Rb3Sb2Cl9 [P21/c] by ML-r2SCAN+rVV10 shifted to the HSE06 gap -> maximum theoretical PV efficiency for a 0.5-micrometer-thick absorber (direct absorption only) 1.4 %
YVO2(SeO3)2 [No. 39] by ML-r2SCAN shifted to the HSE06 gap -> maximum theoretical PV efficiency for a 0.5-micrometer-thick absorber (direct absorption only) 6.9 %
SrGe3Se4 [No. 31] by ML-r2SCAN+rVV10 shifted to the HSE06 gap -> maximum theoretical PV efficiency for a 0.5-micrometer-thick absorber (direct absorption only) 28.8 %
InAu3Se2 [No. 164] by ML-r2SCAN+rVV10 shifted to the HSE06 gap -> maximum theoretical PV efficiency for a 0.5-micrometer-thick absorber (direct absorption only) 14.7 %
BaZnOSe [No. 160] by ML-r2SCAN shifted to the HSE06 gap -> maximum theoretical PV efficiency for a 0.5-micrometer-thick absorber (direct absorption only) 4.7 %
Ga4H5ErLa2O7S [No. 14] by ML-r2SCAN+rVV10 shifted to the HSE06 gap -> maximum theoretical PV efficiency for a 0.5-micrometer-thick absorber (direct absorption only) 0.0 %
Ca2Cu2AgP2AuO11 [No. 5] by ML-r2SCAN shifted to the HSE06 gap -> maximum theoretical PV efficiency for a 0.5-micrometer-thick absorber (direct absorption only) 3.4 %
Tb3AlS6 [No. 36] by ML-r2SCAN shifted to the HSE06 gap -> maximum theoretical PV efficiency for a 0.5-micrometer-thick absorber (direct absorption only) 1.5 %
Cs6EuF13 [No. 8] by ML-r2SCAN shifted to the HSE06 gap -> maximum theoretical PV efficiency for a 0.5-micrometer-thick absorber (direct absorption only) 12.4 %
KSrNb2O6F [No. 71] by ML-r2SCAN shifted to the HSE06 gap -> maximum theoretical PV efficiency for a 0.5-micrometer-thick absorber (direct absorption only) 0.0 %
Fr2NbIBr5 [No. 107] by ML-r2SCAN+rVV10 shifted to the HSE06 gap -> maximum theoretical PV efficiency for a 0.5-micrometer-thick absorber (direct absorption only) 13.0 %
Cs4Rb3KH8 [No. 166] by ML-r2SCAN+rVV10 shifted to the HSE06 gap -> maximum theoretical PV efficiency for a 0.5-micrometer-thick absorber (direct absorption only) 1.5 %